Neural-network predictions (not simulated directly)

ML-HSE06 + spin-orbit coupling gives the Ge/AlSb0.5625As0.4375 heterojunction, (110) orientation, at the in-plane lattice constant of Si0.625Ge0.375 (remark: this method failed a lab check) an Ev(first layer) - Ev(second layer) of 0.39 eV.